Predictions of a model fitted to DFT for possibly hypothetical materials (not simulated directly)

Crystal; Theory; Remark; Work of separation [J/m²]
double-layer Sb₂TeSe₂; ML-r2SCAN+rVV10; this method failed a lab check; 0.311